compound  space group  case  method  ionization potential [eV]
gallium chloride  C2/m, #12  (10-1) surface plane, from the bulk band edges  ML-hybrid DFT (HSE06)  9.1